Machine-learning estimates for known or invented materials (not calculations):

ML-r2SCAN shifted to the HSE06 gap run on Tl2F3 (P-1) finished: refractive index at 589 nm = 1.96
ML-r2SCAN shifted to the HSE06 gap run on magnesium boronitride (Mg₃BN₃) (P6₃/m) finished: refractive index at 589 nm = 2.21
ML-r2SCAN+U shifted to the HSE06 gap run on MoV₅O₁₀ (C2/m) finished: refractive index at 589 nm = 2.63
ML-r2SCAN shifted to the HSE06 gap run on Na3K3Sc2F12 (Ia-3d) finished: refractive index at 589 nm = 1.39
ML-r2SCAN+rVV10 shifted to the HSE06 gap run on La₃InTe₅ (Cmcm) finished: refractive index at 589 nm = 3.71
ML-r2SCAN+rVV10 shifted to the HSE06 gap run on BiI₂F (P6₃/mmc) finished: refractive index at 589 nm = 2.71
ML-r2SCAN shifted to the HSE06 gap run on AcPuN2I (P21/m) finished: refractive index at 589 nm = 2.72
ML-r2SCAN shifted to the HSE06 gap run on Rb₂NaIrF₆ (Fm-3m) finished: refractive index at 589 nm = 1.55
an ML model of an independent-particle absorption spectrum (r2SCAN, shifted to HSE06's gap) run on barium digermanate (BaGe₂O₅) (Pbam) finished: refractive index at 589 nm = 1.93
ML-r2SCAN+U shifted to the HSE06 gap run on MnPt₃O₆ (Cmmm) finished: refractive index at 589 nm = 3.20
ML-r2SCAN+U shifted to the HSE06 gap run on CuGeF₆ (R-3) finished: refractive index at 589 nm = 1.47
ML-r2SCAN+U shifted to the HSE06 gap run on ZnMn₄O₉ (P4/n) finished: refractive index at 589 nm = 2.42
ML-r2SCAN shifted to the HSE06 gap run on Ca₅Si₂O₈(CO₃) (P2₁/c) finished: refractive index at 589 nm = 1.70
an ML model of an independent-particle absorption spectrum (r2SCAN, shifted to HSE06's gap) run on La3VO6 (Ibca) finished: refractive index at 589 nm = 2.04
ML-r2SCAN shifted to the HSE06 gap run on LiYMgP₂ (P3m1) finished: refractive index at 589 nm = 3.57
ML-r2SCAN shifted to the HSE06 gap run on K3Nb3O6(YO3)2 (P-62m) finished: refractive index at 589 nm = 2.04